At the ML-r2SCAN level, Nb5CuNi3 [P63/mcm] shows a logarithmic derivative of the magnetic moment with respect to volume of 5.50. At the ML-r2SCAN+rVV10 level, Ca2SrGe [Cmcm] shows a ρ_0λ along the best axis of 52.4 ×10⁻¹⁶ Ω m².